Surrogate-model predictions

When Be on Hf's site next to Cu on Hf's site in polar orthorhombic HfO2 is calculated with ML-estimated HSE06, the energy gain upon Be_Hf(-2) + Cu_Hf(-2) → Be_Hf–Cu_Hf(-4) is 0.03 eV.

We ran estimated HSE06 on substitutional aluminum on the silicon sublattice next to chlorine at a carbon site in 4H-SiC and found that its binding energy (positive if they attract) (Al_Si(-1) + Cl_C(+1) → Al_Si–Cl_C(0)) is 1.33 eV.